Surrogate-model predictions

Q: What does ML-estimated r2SCAN+rVV10 give for orthorhombic CaAg (001) on top of cubic HoHg (100)?
A: The work of separation per unit area is 1.9 J/m^2.

Task: estimate the ML-estimated r2SCAN+rVV10 result for Pm-3m TbMg(100) on P63/mmc Nb2GaC(0001).
Answer: work of separation per unit area 3.3 J/m^2

Task: estimate the ML-estimated r2SCAN+rVV10 result for a film of Pb (001) on N-terminated Ta2N (−12−11) (remark: this method has passed no lab check, and failed one on pairs that react).
Answer: interface separation energy 1.5 J/m^2

Q: What does ML-estimated r2SCAN+rVV10 give for P-6m2 NbN(10-10) on P21/c Ca3WO6(001) (remark: this method failed a lab check: work of separation)?
A: The work of separation per unit area is 1.8 J/m^2.

Q: What does ML-estimated r2SCAN+rVV10 give for hexagonal NiSb (10-11) on top of monoclinic As2S3 (010) (remark: this method failed a lab check: work of separation)?
A: The work of separation per unit area is 1 J/m^2.

Task: estimate the ML-estimated r2SCAN+rVV10 result for a film of Cu (001) on MoB2 (10−14) (remark: this method has passed no lab check, and failed one on pairs that react).
Answer: interface separation energy 3.2 J/m^2

Q: What does ML-estimated r2SCAN+rVV10 give for cubic ErSb (100) on top of cubic TaN (100)?
A: The work of separation per unit area is 1.6 J/m^2.

Task: estimate the ML-estimated r2SCAN+rVV10 result for a film of Sb (0001) on Al-terminated Ti3AlC2 (0001) (remark: this method has passed no lab check, and failed one on pairs that react).
Answer: interface separation energy 0.9 J/m^2

Q: What does ML-estimated r2SCAN+rVV10 give for I4/mmm VNi3(101) on P42/nmc HgI2(001) (remark: this method failed a lab check: work of separation)?
A: The work of separation per unit area is 2.2 J/m^2.

Task: estimate the ML-estimated r2SCAN+rVV10 result for Ca(001) on HfO2(001) (baddeleyite structure) (remark: this method failed a lab check: a work of adhesion's change between two substrates).
Answer: interface separation energy 1.8 J/m^2

Task: estimate the ML-estimated r2SCAN+rVV10 result for hexagonal Ti2AlN (0001) on top of trigonal Ge2As2Te5 (0001) (remark: this method failed a lab check: work of separation).
Answer: work of separation per unit area 2.4 J/m^2

Task: estimate the ML-estimated r2SCAN+rVV10 result for rhombohedral LiPb (10-11) on top of TaN (10-10) [P-6m2].
Answer: work of separation per unit area 1.5 J/m^2